Estimated by a model fitted to DFT

Pmmn Ag3Sn(001) on I4/mmm NbPd3(001) by estimated r2SCAN+rVV10 → ideal work of separation (W_sep) 2.9 J/m²
Im-3m tantalum(110) on Fm-3m lead telluride (100) by estimated r2SCAN+rVV10 (remark: this method failed a lab check: work of separation) → ideal work of separation (W_sep) 2.6 J/m²
Pm-3m Pd3Sn(100) on Pm-3m SrTl(110) by estimated r2SCAN+rVV10 → ideal work of separation (W_sep) 2.7 J/m²
nickel(111) in contact with TaN-terminated ditantalum nitride (−12−11) by estimated r2SCAN+rVV10 (remark: this method has passed no lab check, and failed one on pairs that react) → separation work 4.4 J/m²
I4_1md niobium arsenide (103) on P-3m1 Co2AlSi2(0001) by estimated r2SCAN+rVV10 → ideal work of separation (W_sep) 1.9 J/m²
gallium(010) in contact with rhenium trioxide (110) by estimated r2SCAN+rVV10 (remark: this method has passed no lab check, and failed one on pairs that react) → separation work 1 J/m²
Al3Sc(111) in contact with TaN-terminated ditantalum nitride (10−11) by estimated r2SCAN+rVV10 (remark: this method has passed no lab check, and failed one on pairs that react) → separation work 2.5 J/m²
P4/mmm Ba2Nb5O9(001) on Fm-3m calcium selenide (100) by estimated r2SCAN+rVV10 (remark: this method failed a lab check: work of separation) → ideal work of separation (W_sep) 1.4 J/m²
Fm-3m PtSn2(111) on I4/mmm ZrAl3(001) by estimated r2SCAN+rVV10 → ideal work of separation (W_sep) 1.7 J/m²
P6_3/mmc hafnium(0001) on Im-3m niobium(111) by estimated r2SCAN+rVV10 → ideal work of separation (W_sep) 3.9 J/m²
P-3m1 Zr5Te6(11-20) on P4/mmm potassium tetrachloropalladate(II) (001) by estimated r2SCAN+rVV10 (remark: this method failed a lab check: work of separation) → ideal work of separation (W_sep) 1.1 J/m²
Pm-3m FeNi3(100) on Pa-3 FeS2(100) by estimated r2SCAN+rVV10 (remark: this method failed a lab check: work of separation) → ideal work of separation (W_sep) 2.7 J/m²
P42/mnm TiO2(100) on P42/mnm FeGa3(101) by estimated r2SCAN+rVV10 → ideal work of separation (W_sep) 1.2 J/m²
strontium(111) in contact with magnesium fluoride (101) by estimated r2SCAN+rVV10 (remark: this method failed a lab check: a work of adhesion's change between two substrates) → separation work 0.5 J/m²
P63mc InN(0001)A on R-3m Bi2Se3(0001) by estimated r2SCAN+rVV10 → ideal work of separation (W_sep) 1 J/m²
Pm-3m YMg(100) on I-42d CuGaSe2(110) by estimated r2SCAN+rVV10 (remark: this method failed a lab check: work of separation) → ideal work of separation (W_sep) 2.9 J/m²